Surrogate-model predictions

{"formula": "orthorhombic Sr3Sn2O7(100) grown on monoclinic NdS2(010)", "xc": "ML-r2SCAN+rVV10", "interfacial work of separation [J/m2]": 0.9}
{"formula": "hexagonal Pd2Si(0001) grown on cubic ZrO2(111)", "xc": "ML-r2SCAN+rVV10", "remark": "this method failed a lab check: work of separation", "interfacial work of separation [J/m2]": 1.21}
{"formula": "cubic Ir(100) grown on monoclinic MoO2(100)", "xc": "ML-r2SCAN+rVV10", "interfacial work of separation [J/m2]": 2.24}
{"formula": "cubic ScSe(100) grown on cubic ZnS(100)", "xc": "ML-r2SCAN+rVV10", "remark": "this method failed a lab check: work of separation", "interfacial work of separation [J/m2]": 1.05}
{"formula": "hexagonal WSe2(0001) grown on tetragonal KAgO(101)", "xc": "ML-r2SCAN+rVV10", "interfacial work of separation [J/m2]": 0.25}
{"formula": "cubic LuS(100) grown on tetragonal SrMoO4(001)", "xc": "ML-r2SCAN+rVV10", "remark": "this method failed a lab check: work of separation", "interfacial work of separation [J/m2]": 1.5}
{"formula": "monoclinic MgV2O6(001) grown on rhombohedral AlF3(10-14)", "xc": "ML-r2SCAN+rVV10", "interfacial work of separation [J/m2]": 0.76}
{"formula": "cubic HfRu(100) grown on rhombohedral HgIn(10-14)", "xc": "ML-r2SCAN+rVV10", "interfacial work of separation [J/m2]": 3.28}